These calculated values have been blurred a little, so none is exact

Formula; System; Functional; Binding energy (positive = bound) for Fermi energy at mid-gap [eV]
baddeleyite-type HfO2; Si-Zr pair (SiHf–ZrHf); approximate HSE; 0.18